Estimated by a model fitted to DFT

- Cmcm YGe3(001) on P4/nmm ThOTe(001): surrogate r²SCAN+rVV10 (remark: this method failed a lab check: work of separation) work of separation 0.5 J/m²
- Pd₄S (110) grown on Rh (110): surrogate r²SCAN+rVV10 work of separation 4.2 J/m²
- InBi (102) grown on KAgO (101): surrogate r²SCAN+rVV10 (remark: this method failed a lab check: work of separation) work of separation 0.6 J/m²
- Y₂C₃ (100) grown on FePt (001): surrogate r²SCAN+rVV10 work of separation 2.8 J/m²
- Mo₂N (100) grown on Ti₂O₃ (0001): surrogate r²SCAN+rVV10 work of separation 2.1 J/m²
- Pt₃Ge (112) grown on cubic NbN (100): surrogate r²SCAN+rVV10 work of separation 2.5 J/m²
- α-W (111) grown on PdSb₂ (111): surrogate r²SCAN+rVV10 work of separation 4.1 J/m²
- HfIr₃ (100) grown on SrNbO₃ (010): surrogate r²SCAN+rVV10 work of separation 3.8 J/m²